Surrogate-model predictions

Compound; Method; Remark; Ideal work of separation (W_sep) [J/m²]
Ta₃B₂(100) deposited on Ti₂Se(110); ML-estimated r2SCAN+rVV10; -; 4.91
YGa₂(101̄1) deposited on ZnO(112̄0); ML-estimated r2SCAN+rVV10; this method failed a lab check: work of separation; 1.89
Ni₂Si(100) deposited on PtGe(011); ML-estimated r2SCAN+rVV10; -; 2.7
TiTc(110) deposited on WB(112); ML-estimated r2SCAN+rVV10; -; 5.21
Ta₅Ge₃(110) deposited on HgIn(011̄2); ML-estimated r2SCAN+rVV10; -; 2.29
Hf₃Ge₂(110) deposited on Sr₂Sn(100); ML-estimated r2SCAN+rVV10; this method failed a lab check: work of separation; 1.67
Ca₄Bi₂O(001) deposited on cubic GaN(110); ML-estimated r2SCAN+rVV10; -; 1.54
SrTl(110) deposited on NaCl(100); ML-estimated r2SCAN+rVV10; this method failed a lab check: work of separation; 0.42
Sb₂Te₃(0001) deposited on WS₂(0001); ML-estimated r2SCAN+rVV10; -; 0.27
AcH₂(111) deposited on Ni₃Si(111); ML-estimated r2SCAN+rVV10; -; 2.38
Ru(101̄1) deposited on TbVO₄(100); ML-estimated r2SCAN+rVV10; this method failed a lab check: work of separation; 1.34
TiH₂(101) deposited on SrTe(100); ML-estimated r2SCAN+rVV10; this method failed a lab check: work of separation; 0.55